None of the values below was calculated or measured; each is a machine-learned estimate of what the named method would yield. Some random noise has been added.

Question: For a substitutional In atom at the interface that Si3Ge(001) forms with amorphous Al0.5Ca0.5O0.91N0.23 (remark: an idealized interface; a learned potential made the glass), what is the interface segregation energy (referenced to the dopant inside the semiconductor, negative if the best interface site attracts it) in estimated r2SCAN? Answer: -0.4 eV.
When the 1NN complex of the Ga-on-Ce substitution with Li substituting for Ce in fluorite CeO2 (remark: all defects neutral) is treated with estimated HSE06, the pair binding energy is about 0.0 eV.
Within estimated r2SCAN+rVV10, the impurity-modified work of separation for the Sn(100)/PdCoO2(01-12) (delafossite structure) interface with C at 8.7 atoms per nm² (remark: this method has passed no lab check, and failed one on pairs that react) comes to 0.7 J/m2.
Turning to FeGe on Ge(110) with an extra N atom between lattice sites at the interface (remark: an idealized interface), the estimated r2SCAN interface segregation energy (lowest-energy interface site minus semiconductor bulk site) amounts to -2.0 eV.
